| formula | symmetry | system | functional | remark | result |
|---|---|---|---|---|---|
| Ta₃GeC | Cmcm | - | ML-r2SCAN | - | shear modulus μ 113 GPa |
| cubic BAs (111)B deposited on cubic TaC (100) | - | - | ML-r²SCAN+rVV10 | this method failed a lab check | work of separation 1.94 J/m² |
| LaScC₂ | P4₂/mmc | - | ML-r2SCAN | - | bulk elastic modulus 109 GPa |
| LiCu₃Ge₂O₆ (101̄4) surface | R3̄c | - | ML-r2SCAN | - | specific surface energy 0.96 J/m² |
| In2TeO2 | P21/m | - | ML-r²SCAN+rVV10 | - | estimated bandgap 0.17 eV |
| Al₃Rh₄AgCd₄Sn₄ | P4̄2m | - | ML-r²SCAN+rVV10 | - | shear modulus μ 38.7 GPa |
| SrAgP | P6₃/mmc | Si_{P} defect, in the growth regime where the defect forms most readily | ML-r²SCAN with HSE06 band edges | further charges may be stable | energy of defect formation with the Fermi level at the gap centre -0.07 eV |
| trigonal MgI₂ (011̄1)/tetragonal AgGaS₂ (101) interface | - | - | ML-r²SCAN+rVV10 with HSE06 band edges | - | VBO (MgI₂ − AgGaS₂) -0.55 eV |
| Sc4BN3 | R-3m | (01-18) surface | ML-RPBE | - | DFT-RPBE OH adsorption energy -1.75 eV |
| Ga₃Ru₇B₂ (0001) surface | R3̄m | - | ML-r2SCAN | - | electron work function 4.72 eV |
| AlAs0.1875P0.8125/GaAs on In0.47Al0.53As(001) | - | - | ML-HSE06+SOC | this method failed a lab check | CBO (GaAs − AlAs₀.₁₈₇₅P₀.₈₁₂₅) 0.00 eV |
| Ca₂O(SO₄) | C2/m | Vac_{Ca} defect | ML-r²SCAN with HSE06 band edges | further charges may be stable | acceptor ionization energy (0/−1) 1.44 eV |